Estimated by a model fitted to DFT

Crystal, Method, Remark, Work of separation (WoS) [J/m²]
I41/amd YSi2(001) on Fm-3m Li2O(111), ML-estimated r2SCAN+rVV10, this method failed a lab check: work of separation, 0.73
Pm-3m Cu3Au(111) on P42/mnm TiO2(101), ML-estimated r2SCAN+rVV10, this method failed a lab check: work of separation, 1.24
NbGe2(0001) [P6_222] deposited on RbNdS2(0001) [R-3m], ML-estimated r2SCAN+rVV10, this method failed a lab check: work of separation, 0.3
Ra(110) [Im-3m] deposited on Nb2B3(010) [Cmcm], ML-estimated r2SCAN+rVV10, -, 1.3
Pt2Si(101) [I4/mmm] deposited on La2O3(0001) [P-3m1], ML-estimated r2SCAN+rVV10, this method failed a lab check: work of separation, 1.13
LaMg(111) [Pm-3m] deposited on B(10-11) [R-3m], ML-estimated r2SCAN+rVV10, this method failed a lab check: work of separation, 3.21
Bi2Ir2O7(111) [Fd-3m] deposited on MgAu(111) [Pm-3m], ML-estimated r2SCAN+rVV10, -, 2.45
YPt2(100) [Fd-3m] deposited on NbRh3(110) [Pm-3m], ML-estimated r2SCAN+rVV10, -, 3.84
Pm-3m YMg(110) on I-4 ZnAl2Se4(100), ML-estimated r2SCAN+rVV10, this method failed a lab check: work of separation, 1.45
Ge(111) [Fd-3m] deposited on CaMg2N2(10-11) [P-3m1], ML-estimated r2SCAN+rVV10, -, 1.07
Zr3Ge(100) [P4_2/n] deposited on La4Ti3O12(10-14) [R-3], ML-estimated r2SCAN+rVV10, this method failed a lab check: work of separation, 2.27
NaRhO2(10-14) [R-3m] deposited on RbLaS2(0001) [R-3m], ML-estimated r2SCAN+rVV10, -, 0.23